Surrogate-model predictions

Calculations on the nearest-neighbour configuration of Re occupying one Zr site and a single La atom replacing Hf in HfZrO4 (space group Pc) (an ordered alloy) with ML-HSE06 yield an energy gain upon La_Hf(-1) + Re_Zr(-2) → La_Hf–Re_Zr(-3) of 0.03 eV. Calculations on a complex of substitutional O on the C sublattice and a Cu atom at an interstitial site in 4H-SiC with surrogate HSE06 yield a binding energy (positive if they attract) (between neutral defects) of 1.71 eV. With ML-estimated HSE06, we obtain for a single Ga vacancy directly beside S on the N sublattice in wurtzite GaN a binding energy for S_N(+1) + v_Ga(-3) → S_N–v_Ga(-2) of 2.9 eV. Calculations on substitutional Y on the Ga site next to an interstitial N atom in β-Ga2O3 (space group C2/m) with ML-estimated HSE06 yield a binding energy when E_F lies at mid-gap of 0.13 eV. With surrogate HSE06, we obtain for the Re_Al-Zr_Al complex in zinc-blende AlAs a binding energy (positive if they attract) (Re_Al(-1) + Zr_Al(0) → Re_Al–Zr_Al(-1)) of 0.55 eV. With ML-estimated HSE06, we obtain for the B_In-Cd_In complex in cubic InP (space group F-43m) a binding energy (positive if they attract) (Fermi level at mid-gap) of 0.04 eV. Calculations on a nearest-neighbor pair of a Be interstitial and a Zn_Si substitution in orthorhombic Si2N2O with ML-predicted HSE06 yield a pair binding energy for a Fermi level at the valence band's top of 1.52 eV. With ML-estimated HSE06, we obtain for the Ga_Mo-I_S complex in bulk 2H-MoS2 a binding energy with pair and constituents neutral of 2.1 eV.